Rough figures, taken from calculations and perturbed at random

| crystal | system | method | binding energy (attraction positive) for N_C(+1) + S_C(0) + e⁻ → N_C–S_C(0) [eV] |
|---|---|---|---|
| 4H-SiC | N on C's site next to S on C's site | approximate HSE06 | 0.68 |